Surrogate-model predictions

According to ML-estimated r2SCAN+rVV10, a film of cubic ZnS(110) on cubic Tm2O3(110) has a work per unit area to separate the interface into two free surfaces of 1.3 J m-2.
At the ML-estimated r2SCAN+rVV10 level, a film of fcc Au(111) on SnSe(111) (Cmcm) (remark: this method failed a lab check: work of separation) shows a work per unit area to separate the interface into two free surfaces of 0.98 J m-2.
According to ML-estimated r2SCAN+rVV10, a film of orthorhombic AuSn4(010) on cubic Sc3InN(110) has a work per unit area to separate the interface into two free surfaces of 2.03 J m-2.
According to ML-estimated r2SCAN+rVV10, a film of rhombohedral PdCoO2(01-12) on hcp Lu(10-11) has a work per unit area to separate the interface into two free surfaces of 4.38 J m-2.
According to ML-estimated r2SCAN+rVV10, a film of rhombohedral RbLuO2(0001) on orthorhombic TlF(001) has a work per unit area to separate the interface into two free surfaces of 0.26 J m-2.
At the ML-estimated r2SCAN+rVV10 level, a film of cubic ScPd3(111) on orthorhombic Cu3Sn(100) shows a work per unit area to separate the interface into two free surfaces of 3.23 J m-2.
At the ML-estimated r2SCAN+rVV10 level, C2/c Ta6S(100) on Pbcn W2C(010) shows a work per unit area to separate the interface into two free surfaces of 5.34 J m-2.
According to ML-estimated r2SCAN+rVV10, a film of rutile IrO2(101) on monoclinic MgMoO4(110) (remark: this method failed a lab check: work of separation) has a work per unit area to separate the interface into two free surfaces of 1.39 J m-2.